Surrogate-model predictions

1. film of PtGe2(110) on CuAl2(211): ML-estimated r2SCAN+rVV10 work of separation 1.8 J/m²
2. Pnma HfSi(001) on I41/a BaAu2O4(112): ML-estimated r2SCAN+rVV10 (remark: this method failed a lab check: work of separation) work of separation 4.4 J/m²
3. Pnma Ir2Si(001) on Fm-3m PaAs(100): ML-estimated r2SCAN+rVV10 work of separation 3.6 J/m²
4. film of CaNb2O6(010) on rhombohedral LaAlO3(10-14): ML-estimated r2SCAN+rVV10 work of separation 1.6 J/m²
5. film of MgTiO3(0001) on ScAlO3(110): ML-estimated r2SCAN+rVV10 work of separation 2.2 J/m²
6. Pn-3m Ag2O(110) on R-3m AgInO2(01-12): ML-estimated r2SCAN+rVV10 work of separation 1.3 J/m²
7. film of LaTe(100) on Mo5Ge3(110): ML-estimated r2SCAN+rVV10 work of separation 1.9 J/m²
8. film of ScTe(10-11) on NbRu(110): ML-estimated r2SCAN+rVV10 work of separation 2.9 J/m²